Machine-learning estimates, not calculations

At the ML-r2SCAN+rVV10 level, a cubic Cu(100)/rhombohedral CaCN$_2$(01$\bar{1}$2) junction (remark: this method failed a lab check: work of separation) shows a work of separation (WoS) of 0.9 J m-2.
According to ML-r2SCAN+rVV10, an orthorhombic Cu$_2$GeTe$_3$(010)/cubic LuN(100) junction (remark: this method failed a lab check: work of separation) has a work of separation (WoS) of 0.7 J m-2.
According to ML-r2SCAN+rVV10, a cubic Pt(100)/tetragonal MnF$_2$(101) junction (remark: this method failed a lab check: work of separation) has a work of separation (WoS) of 0.7 J m-2.
At the ML-r2SCAN+rVV10 level, NiAl(110) on Sr-ended SrVO3(001) (cubic perovskite structure) (remark: this method has passed no lab check, and failed one on pairs that react) shows an interfacial cleavage energy of 1 J m-2.
According to ML-r2SCAN+rVV10, an orthorhombic ScGe(001)/cubic Mo$_3$Ge(100) junction has a work of separation (WoS) of 3.5 J m-2.
According to ML-r2SCAN+rVV10, a hexagonal AlTi$_4$N$_3$(0001)/cubic Al(111) junction has a work of separation (WoS) of 4 J m-2.
At the ML-r2SCAN+rVV10 level, I4/mcm Hf2Si(001) on P21/c TaON(11-1) (remark: this method failed a lab check: work of separation) shows a work of separation (WoS) of 3.4 J m-2.
At the ML-r2SCAN+rVV10 level, a cubic Lu$_2$Sn$_2$O$_7$(110)/cubic Rb$_2$PbCl$_6$(110) junction shows a work of separation (WoS) of 0.4 J m-2.